Values estimated by a neural network for possibly hypothetical materials (not calculations):

With ML-r2SCAN+rVV10, we obtain for BaCaLaBiSe4 (Amm2) a C66 of 34.5 GPa.
With ML-r2SCAN+rVV10, we obtain for InCu2SnSbSe5 (Pmm2) a C66 of 20.7 GPa.
With ML-r2SCAN, we obtain for LaCo2GeP (#107) a C66 of 72.8 GPa.
With ML-r2SCAN+rVV10, we obtain for NbAt4 (#12) a C66 of 9.5 GPa.
Calculations on Na2Li2TiO4 (#2) with ML-r2SCAN yield a C66 of 33.6 GPa.
Calculations on K2Bi4Se7 (#15) with ML-r2SCAN+rVV10 yield a C66 of 15.9 GPa.
With ML-r2SCAN, we obtain for SmB2N2 (#127) a C66 of 165.6 GPa.
With ML-r2SCAN, we obtain for Sr4Pd4Se11 (#115) a C66 of 19.8 GPa.
Calculations on SrCaGa2Pd2Au5 (#129) with ML-r2SCAN yield a C66 of 24.2 GPa.
With ML-r2SCAN, we obtain for SmTaO4 (#15) a C66 of 58.6 GPa.
Calculations on Ca4Sc2N (#141) with ML-r2SCAN yield a C66 of 20.0 GPa.
With ML-r2SCAN, we obtain for MnAl3 (#12) a C66 of 76.5 GPa.